A fitted model's guesses

Formula, Theory, Interface dipole [eV]
trigonal Nd2O2Se(0001) on top of cubic ZrO2(111), ML-r2SCAN+rVV10, -0.98